ML-r2SCAN and r2SCAN+rVV10 gives monoclinic Sc2 Se1 Te2 in C2/c an electronic part of the relative permittivity (ε$_{el}$) of 11.1. ML-r2SCAN+rVV10 predicts that amorphous Si$_{0.51}$In$_{0.28}$Ga$_{0.21}$O$_{1.755}$ (remark: a learned potential made the glass) has a tensile modulus of 80 GPa. ML-r2SCAN with HSE06's shift gives amorphous Al67Si23Hf10 oxide (remark: a learned potential made the glass; this method failed a lab check) a predicted Tauc band gap of 6.10 eV. ML-r²SCAN gives rhombohedral Ir1 O24 P6 V3 in R3 a static relative permittivity of 16.5. ML-r2SCAN+rVV10 predicts that amorphous Zr$_{0.88}$Al$_{0.12}$O$_{1.94}$ (remark: a learned potential made the glass) has a gravimetric density of 5.30 g/cc. ML-r²SCAN gives Lu on ZnO(000-1) an interfacial energy γ of -7.10 J m⁻². ML-r²SCAN gives amorphous Zr$_{0.83}$Sc$_{0.17}$O$_{1.92}$ (remark: a learned potential made the glass) a low-frequency dielectric constant of 23.7. ML-r²SCAN gives C₇H₅AlCl₂O₂ in Pccn, #56 a bulk elastic modulus of 10.1 GPa. an ML model of the study of a defect (r2SCAN, against HSE06's band edges, with one trapped carrier's self-interaction removed) predicts that an arsenic-for-germanium substitution in orthorhombic Al1 Be1 Ge1 N3 in Cmc2$_{1}$ (remark: further charges may be stable) has an E$_{form}$ (mid-gap Fermi level, growth conditions favoring the defect) of 1.90 eV. ML-r²SCAN gives a (011)-oriented surface of orthorhombic Co1 Pd1 in Pmma a WF of 4.68 eV. ML-r²SCAN predicts that rhombohedral Ga1 Gd3 O6 in R$\bar{3}$ has a predicted E$_{g}$ of 4.40 eV. ML-r²SCAN predicts that ZnO (10$\bar{1}$0) contacted by Nb$_{3}$Ga$_{2}$ has an interfacial energy γ of 1.05 J m⁻². ML-r²SCAN predicts that tetragonal B4 Nb1 V1 in I$\bar{4}$m2 has a plasma frequency of 5.79 eV. ML-r2SCAN+rVV10 gives monolayer α-In2Se3 (tetrahedral In down) on ZrN(100) a work of separation without relaxation of 1.58 J m⁻². ML-r²SCAN predicts that tetragonal In5 Lu1 Rh4 in P4/mmm has a plasma frequency of 4.20 eV. ML-r2SCAN+rVV10 predicts that a (110)-oriented surface of tetragonal Br1 F1 Fr1 in I4/mmm (from the bulk band edges) has an E$_{vac}$ − E$_{VBM}$ of 5.69 eV. ML-r²SCAN predicts that the NbV/HfO$_{2}$ interface (remark: a learned potential made the glass; this method failed a lab check) has an effective work function of 3.72 eV. ML-r2SCAN+rVV10 with HSE06 band edges gives a tellurium-for-nitrogen substitution in orthorhombic C$_{10}$H$_{8}$N$_{6}$Se$_{2}$Zn in Cmce (remark: further charges may be stable) a trap level E$_{t}$ − E$_{v}$ (1+/0) of 1.49 eV. ML-r²SCAN gives tetragonal In1 Pd2 Pr2 in P4/mbm a plasma frequency of 3.59 eV. ML-r2SCAN+rVV10 gives Li2PbCdBr6 in R3 an average electron effective mass of 0.88 m_e. ML-r2SCAN+rVV10 predicts that body-centered cubic Ag$_{3}$PO$_{4}$ (110) with a tetragonal PbTiO$_{3}$ (100) overlayer (remark: this method failed a lab check) has a work of interfacial separation of 1.24 J m⁻². an ML model of a dielectric-dependent hybrid with spin–orbit coupling gives the interface of Sr$_{x}$Ca$_{1-x}$SnO$_{3}$ (x = 0.5) with KTa$_{x}$Sb$_{1-x}$O$_{3}$ (x = 0.5), strained to Ba$_{0.5}$Pb$_{0.5}$TiO$_{3}$ (001) (remark: this method failed a lab check) an E$_{c}$(KTa$_{0.5}$Sb$_{0.5}$O$_{3}$) - E$_{c}$(Sr$_{0.5}$Ca$_{0.5}$SnO$_{3}$) of 0.52 eV. ML-r2SCAN with HSE06 band edges gives a copper-for-phosphorus substitution in tetragonal ordered Mg$_{0.5}$Cd$_{0.5}$SnP$_{2}$ in I$\bar{4}$ (in the growth limit that most favours this defect) (remark: further charges may be stable) a midgap formation energy of 1.97 eV. ML-r2SCAN+rVV10 gives a stack of two Ta$_{2}$AgF$_{12}$ monolayers (remark: this method failed a lab check) an interlayer separation energy of 0.259 J m⁻². ML-r2SCAN with HSE06 band edges gives AlGaAs$_{2}$ (110) contacted by TiAl$_{2}$ (remark: this method failed a lab check) a Schottky barrier height for electrons of 0.66 eV. ML-r2SCAN+rVV10 gives Fm-3m NaBr(100) on Fm-3m BaF2(111) (remark: this method failed a lab check) a work of interfacial separation of 0.36 J m⁻². ML-r²SCAN gives tetragonal Co1 Zn4 in I4/m a shear modulus μ of 51 GPa. ML-DD-RSH-CAM predicts that a nitrogen-for-tellurium substitution in monoclinic ordered NaInTe$_{1.5}$S$_{0.5}$ in C2 (remark: further charges may be stable) has a trap level E$_{t}$ − E$_{v}$ (0/1-) of 1.01 eV. ML-r2SCAN+rVV10 gives rhombohedral Ga1 Ni1 Te1 in R3m a shear modulus μ of 24.9 GPa. ML-r²SCAN predicts that monoclinic Ba1 O6 Ta2 in C2/m has a m$_{h}$ of 1.99 m_e. ML-HSE06 predicts that the (001) surface of ScOI in P4/nmm (from the bulk band edges) has an E$_{vac}$ − E$_{VBM}$ of 6.61 eV. ML-r2SCAN+rVV10 gives a (010)-oriented surface of monoclinic As1 H4 O2 P1 in P2$_{1}$/c (from the bulk band edges) an E$_{vac}$ − E$_{VBM}$ of 5.94 eV.